Estimates, from a fitted model

For each compound: ML-estimated band-gap energy [electronvolts]; ML-estimated thermal conductivity λ [W/(m K)]; ML-estimated bulk modulus [GPa]
Lu0.39Dy0.61VO4: 3.63 6.6 136
Ru0.335Ir0.335S2: 1.39 8.2 122
Dy3Al0.375Ga0.125SiS7: 2.61 1.12 74
LiAg9P6PbS18: 2.17 0.397 35.4
RbSnO2: 2.68 2.51 58
K3Ca2I4Br3: 5.37 0.82 15.7
Ca1.8Sr0.2PN3 (Cmc21, orthorhombic): 3.80 3.99 120
Si0.96Sn0.04C: 2.55 131 214
W0.3S0.7O2: 3.23 3.23 18.3
KEr7S11: 2.31 1.83 68
RbPb2Cl5: 4.35 0.472 18.6
Mn1.9Co0.1O7: 1.57 3.42 17.1
Al0.79Ga0.21P: 2.45 25.8 88
Y0.5In0.5Cu0.55Ag0.4Te2: 0.92 0.78 38.5
Cs10Zn4Ge4S17: 3.42 0.85 20.3
GeAl6S10: 3.22 1.83 48.6